Surrogate-model predictions

We ran estimated r2SCAN+rVV10 on half-Heusler TaRuSb(100) covered by cubic CoSi(100) (remark: this method failed a lab check: work of separation) and found that its work of separation (WoS) is 3.01 J/m².
We ran estimated r2SCAN+rVV10 on F-43m BP(111)A on Fd-3m C(111) and found that its work of separation (WoS) is 5.2 J/m².
When Pm-3m TiIr3(100) on Cmm2 V2MoO8(010) is calculated with estimated r2SCAN+rVV10 (remark: this method failed a lab check: work of separation), the work of separation (WoS) is 3.76 J/m².
We ran estimated r2SCAN+rVV10 on orthorhombic ZrGeTe₄(010) covered by orthorhombic Sc₂Se₃(001) and found that its work of separation (WoS) is 0.35 J/m².
We ran estimated r2SCAN+rVV10 on R-3m Pt3Te4(0001) on I4/m Ti5Te4(100) and found that its work of separation (WoS) is 0.29 J/m².
We ran estimated r2SCAN+rVV10 on P42/n Zr3Si(100) on Pmmn Cu3Sn(001) and found that its work of separation (WoS) is 2.78 J/m².
When Fm-3m YP(100) on Pnma NdScO3(001) is calculated with estimated r2SCAN+rVV10 (remark: this method failed a lab check: work of separation), the work of separation (WoS) is 1.16 J/m².
When trigonal HfS₂(0001) covered by hexagonal YCu₅(101̄0) is calculated with estimated r2SCAN+rVV10 (remark: this method failed a lab check: work of separation), the work of separation (WoS) is 1.5 J/m².
We ran estimated r2SCAN+rVV10 on tetragonal LaOF(101) covered by cubic Mo₃Ge(111) (remark: this method failed a lab check: work of separation) and found that its work of separation (WoS) is 1.93 J/m².
We ran estimated r2SCAN+rVV10 on Pm-3m LuPd(100) on P-3m1 CaMg2N2(10-11) (remark: this method failed a lab check: work of separation) and found that its work of separation (WoS) is 1.71 J/m².
When Fm-3m Pd(111) on Fm-3m K2SnCl6(100) is calculated with estimated r2SCAN+rVV10 (remark: this method failed a lab check: work of separation), the work of separation (WoS) is 0.4 J/m².
When Fddd Sc2S3(001) on F-43m ScNiSb(110) is calculated with estimated r2SCAN+rVV10, the work of separation (WoS) is 1.18 J/m².